Estimates, from a fitted model

# ML-estimated index of refraction; ML-estimated formation enthalpy [eV/atom]; ML-estimated modulus of elasticity [gigapascals]
CsAsO3 (R-3) | 1.6 -1.8 32.7
Ag0.92Li0.08Br | 2.2 -0.57 21.9
Lu3Fe5O12 | 2.2 -2.6 194
Li2BH4ClO4 | 1.5 -1.8 51
Rb2NiAg4H4O2 | 2.2 -0.47 39.1
Pb0.589Cd0.2774Ca0.0146Co0.119F2 | 1.7 -2.4 60
Cd0.908Mg0.092Te | 2.7 -0.55 36.4
RbH3S2O6 | 1.5 -1.3 21.4